crystal & functional & remark & density [g/cc] \\
\hline
glassy Se-W (13 at.% W, balance Se) & ML-r²SCAN+rVV10 & a learned potential made the glass & 4.8 \\